Predictions of a model fitted to DFT for known or invented materials (not simulated directly):

Calculations on melt-quenched amorphous Ge–Si–As–S (21 at.% Ge, 7 at.% Si, 28 at.% As and 44 at.% S) with ML-r²SCAN+D3 (remark: a learned potential made the glass) yield an energy of formation (E_form) of -0.19 eV per atom.
With ML-r2SCAN, we obtain for monoclinic Na2CaHfSe4 (No. 10) (300 K) a kL (no isotope scattering) of 2.23 W m⁻¹ K⁻¹.
With ML-HSE06, we obtain for amorphous Se60Al22Ta18 oxide (remark: a learned potential made the glass) an estimated band gap including tail states of 4.49 eV.
Calculations on the (116) surface of Mg2CdZn2Se5 (I-4m2) (from the bulk band edges) with ML-r²SCAN+rVV10 yield an ionization potential of 6.11 eV.
Calculations on the (010) surface of Bi2GeS4 (Pnma) (from the bulk band edges) with ML-r²SCAN+rVV10 yield an ionization potential of 5.40 eV.
With ML-r2SCAN, we obtain for WGe2/BP (001) a specific interfacial energy of 1.55 J/m2.
Calculations on a (100)-oriented monoclinic Co5SiNi4Pt surface (No. 14) with ML-r2SCAN yield a work function of 4.80 eV.
Calculations on P-3m1 Co2AlSi2(01-11) on Pc Ag2ZnSiS4(010) with ML-r²SCAN+rVV10 (remark: this method failed a lab check) yield a work of separation of 1.01 J/m2.
Calculations on cubic La (111) on a trigonal MgBr2 (0001) substrate, fit 2 with ML-r²SCAN+rVV10 (remark: this method failed a lab check) yield a work of separation of 0.24 J/m2.
With ML-r2SCAN, we obtain for a (001)-oriented orthorhombic Ge2Si surface (No. 51) an ionization potential of 4.83 eV.
With ML-HSE06, we obtain for monoclinic Al4B6O15 (No. 4) an ε∞ of 2.52.
With ML-r²SCAN+rVV10, we obtain for the (121) surface of W17Mo3S38 (Imm2) (from the bulk band edges) an ionization potential of 5.27 eV.
With ML-r²SCAN on a learned potential's paths, we obtain for Al migration by the interstitial mechanism in ZnAl2 (Fm-3m) (path: the easiest) a diffusion barrier of 0.33 eV.
With ML-r2SCAN, we obtain for orthorhombic Li2LuSiN3 (No. 65) a K0 of 133 GPa.
Calculations on Fm-3m Al(111) on I4/mmm Tb2O2Te(103) with ML-r²SCAN+rVV10 with HSE06 band edges (remark: this method failed a lab check; 4f levels left out) yield an n-type Schottky barrier height of 0.40 eV.
With ML-HSE06+SOC, we obtain for Zn0.5Cd0.5Se/InP on InP(001) (remark: this method failed a lab check) a VBM of Zn0.5Cd0.5Se relative to InP of -0.36 eV.
With ML-r²SCAN+rVV10, we obtain for a (20-3)-oriented monoclinic Li8Te2SeS surface (No. 8) an ionization potential of 4.88 eV.
With ML-r²SCAN+rVV10, we obtain for melt-quenched amorphous magnesium boron lanthanum oxynitride (Mg0.51B0.3La0.19O0.968N0.184) (remark: a learned potential made the glass) a formation energy relative to the pure elements of -2.71 eV per atom.
Calculations on a Bi3Cu/a-Al2O3 stack with ML-r2SCAN (remark: a learned potential made the glass) yield a W_sep (unrelaxed) of 0.18 J/m2.
Calculations on a crystalline W3AlN4/a-HfSiO4 stack with ML-r2SCAN (remark: a learned potential made the glass; this method failed a lab check) yield an effective workfunction Φ_eff of 4.50 eV.
Calculations on NdBe13 (Fm-3c) with ML-r2SCAN (remark: 4f levels left out) yield an estimated Eg of 0.00 eV.
Calculations on a neutral Cd vacancy defect (VCd) in cubic MgCd3Se4 (No. 215) (Cd-rich growth conditions) with ML-r2SCAN yield a formation energy E_f of 3.99 eV.
Calculations on melt-quenched amorphous silicon lanthanum oxynitride (Si0.96La0.04O0.681N0.866) with ML-r²SCAN+rVV10 (remark: a learned potential made the glass) yield a formation energy relative to the pure elements of -1.84 eV per atom.
Calculations on orthorhombic MgSiPN (No. 33) with ML-r2SCAN yield an effective hole mass of 0.75 m_0.
Calculations on a (0001)-oriented rhombohedral ZnSiO3 surface (No. 148) with an ML model of the study of adsorption in HSE06+D4 (starting from r²SCAN's structures) yield an E_ads of HCOO (HSE06+D4) of 0.35 eV.
Calculations on the Mo_W + W_Mo antisite pair in orthorhombic WMoIrPt (No. 47) (charge: 0) with ML-r2SCAN yield an energy cost of swapping two nearby atoms of -0.13 eV.
With ML-r²SCAN+rVV10, we obtain for TiN(001) on CoSi(110) (FeSi structure) (remark: this method failed a lab check) a work of separation of 1.66 J/m2.
With ML-r2SCAN, we obtain for monoclinic Sr2La6Cu4Si3Sb (No. 11) a Drude plasma frequency of 1.48 eV.
Calculations on amorphous Hf0.8Ge0.2O2 on monolayer MoS2 with ML-r²SCAN with hybrid band edges (remark: a learned potential made the glass; this method failed a lab check) yield a CBM of Hf0.8Ge0.2O2 relative to MoS2 of 2.05 eV.
With ML-r²SCAN+rVV10 with HSE06 band edges, we obtain for Re (0001) on a bismite-structured Bi2O3 (010) substrate an n-type Schottky barrier height of 1.08 eV.
With ML-r²SCAN+rVV10, we obtain for rhombohedral Bi2Te3 (0001) on a cubic PbTiO3 (100) substrate (remark: this method failed a lab check) a work of separation of 0.37 J/m2.
Calculations on orthorhombic ScMg2Bi2 (No. 63) with ML-r²SCAN+rVV10 yield a Drude plasma frequency of 3.78 eV.